Approximate values from a learned model for real and hypothetical materials:

## trigonal PrZr3Br5Cl10 (space group P3)
ML-r2SCAN meta-GGA results
ion-clamped dielectric constant: 3.4

## Sr2HgS3 (space group I4/mmm), (102) surface
ML-r2SCAN+rVV10 results
IP: 4.6 eV

## monoclinic Cu2IrTe3 (space group C2/m), neutral Te vacancy (V_Te), Te-rich growth conditions
ML-r2SCAN+rVV10 results
E_form: 2.3 eV

## tetragonal ordered Mg0.5Zn0.5SiP2 (space group I-4), temp. 300 K
ML-r2SCAN meta-GGA results
isotopically pure lattice thermal conductivity: 21 W m⁻¹ K⁻¹

## W, Hf in dilute solid solution
ML-r2SCAN meta-GGA results
enthalpy of dissolution of the solute from its elemental form: -0.2 eV

## monoclinic Ta4Al7Co21OsC10(11-2) slab (space group C2/m)
an ML model of the study of adsorption in HSE06+D4 (starting from r2SCAN+rVV10's structures) results
E_ads(H) from HSE06+D4: -0.9 eV

## rhombohedral ordered Sc0.2In0.8N (space group R3m)
ML-r2SCAN meta-GGA results
bulk elastic modulus: 143 GPa

## La2Bi4O9 (space group C2)
ML-r2SCANh results
remark: without LO-TO splitting
highest phonon wavenumber at q = 0 (without LO–TO splitting): 593 1/cm

## hexagonal Al5Fe5Ru2 (space group P-6m2)
ML-r2SCAN meta-GGA results
predicted bandgap: 0.0 eV

## ZrRuRhSn (space group F-43m)
ML-r2SCAN meta-GGA results
predicted bandgap: 0.0 eV

## orthorhombic Ti18BC14O7 (space group Fmm2)
ML-r2SCAN meta-GGA results
remark: without LO-TO splitting
highest phonon wavenumber at q = 0 (without LO–TO splitting): 845 1/cm

## amorphous SiO2/HfO2 with an oxide layer of 75% Yb and 25% Eu
ML-r2SCAN meta-GGA results
remark: a learned potential made the glass; this method failed a lab check; the HfO2 is largely crystalline
Vt shift: -0.30 V

## CaZn2Cr3O12 (space group I-4), (100) surface
ML-r2SCAN+rVV10 results
IP: 8.0 eV

## orthorhombic C7H7CuPBrO (space group P212121)
ML-r2SCAN+rVV10 results
hole mass: 6 m0

## CsLiTeF3·2H2O (space group Cm)
ML-r2SCAN meta-GGA results
electron band mass: 1.9 m0

## cubic Li4MgZn12Ag12 (space group I-43m)
ML-r2SCAN meta-GGA results
E_form: -0.1 eV per atom

## amorphous Si0.75Ca0.14Y0.11O1.12N0.46
ML-r2SCAN with HSE06's shift results
remark: a learned potential made the glass; this method failed a lab check
predicted optical band gap (Tauc): 5.2 eV

## C16H13NO3 (space group P-1)
ML-r2SCAN, quasi-harmonic to first order results
average linear CTE at 300 K (r2SCAN): 20 ppm/K

## amorphous As25Ga10Sb7Se58
ML-r2SCAN+D3 results
remark: a learned potential made the glass
E_form: -0.2 eV per atom

## La2Y3Rh4 (space group I4mm)
ML-r2SCAN meta-GGA results
ħω_p: 3.2 eV

## GdAg8As2P6Pd3 (space group I4/mmm)
ML-r2SCAN meta-GGA results
predicted bandgap: 0.0 eV

## zircon-type ThSiO4(100)/tetragonal Sr3SiO5(101) interface
ML-r2SCAN+rVV10 results
remark: this method failed a lab check
separation work: 1.8 J/m^2

## GaAs0.0625P0.8125Sb0.125/Si0.46875Ge0.46875Sn0.0625 on GaAs(001)
ML-HSE06 + spin-orbit coupling results
remark: this method failed a lab check
CBO (Si0.46875Ge0.46875Sn0.0625 − GaAs0.0625P0.8125Sb0.125): -0.2 eV

## monoclinic KNa2Zr3In3Se9 (space group Pc), In vacancy (V_In)
ML-DD-RSH-CAM results
remark: further charges may be stable
(0/-) level relative to the valence band maximum: 0.0 eV